Surrogate-model predictions

Compound & Space group & System & Functional & Result \\
\hline
wurtzite GaN & - & extra, interstitial C atom beside a N vacancy & surrogate HSE06 & association energy for v_N(+1) + C_i(-1) → v_N–C_i(0) 2.68 eV \\
germanium & - & single Ni interstitial adjacent to a single Bi atom replacing Ge & surrogate HSE06 & binding energy evaluated at the conduction band's bottom -0.1 eV \\
tetragonal stannous oxide & - & vanadium interstitial next to a Sr-on-Sn substitution & estimated HSE & binding energy (positive if they attract) (Sr_Sn(0) + vanadium_i(+2) → Sr_Sn–vanadium_i(+2)) 0.15 eV \\
zinc-blende GaAs & F-43m & one Cl atom in place of a host As atom and Sn on the Ga sublattice side by side & ML-estimated HSE06 & pair binding energy (Cl_As(+1) + Sn_Ga(+1) → Cl_As–Sn_Ga(+2)) -0.12 eV \\